Surrogate-model predictions

At the estimated r2SCAN+rVV10 level, tetragonal GeO$_2$(110) on cubic Li$_2$Se(110) shows a W$_{sep}$ of 1.37 J/m^2.
According to estimated r2SCAN+rVV10, cubic YZn(100) on tetragonal BaSrTi$_2$O$_6$(110) [perovskite (100)] (remark: this method failed a lab check: work of separation) has a W$_{sep}$ of 2.47 J/m^2.
At the estimated r2SCAN+rVV10 level, cubic YMg(100) on hexagonal Ti$_3$AlC$_2$(0001) shows a W$_{sep}$ of 2.64 J/m^2.
According to estimated r2SCAN+rVV10, Fm-3m YSe(100) on F-43m AlSb(100) (remark: this method failed a lab check: work of separation) has a W$_{sep}$ of 1.15 J/m^2.
According to estimated r2SCAN+rVV10, the Ir(111)/IrSi(011) interface (remark: this method has passed no lab check, and failed one on pairs that react) has a W$_{sep}$ of 3.77 J/m^2.
According to estimated r2SCAN+rVV10, P4/mmm NbRu(101) on P-3m1 Sc2C(10-10) has a W$_{sep}$ of 2.9 J/m^2.
According to estimated r2SCAN+rVV10, cubic NbO(110) on tetragonal CuInSe$_2$(110) (remark: this method failed a lab check: work of separation) has a W$_{sep}$ of 2.16 J/m^2.
At the estimated r2SCAN+rVV10 level, trigonal Nd$_2$O$_2$S(0001) on trigonal SrZn$_2$P$_2$(0001) shows a W$_{sep}$ of 1.58 J/m^2.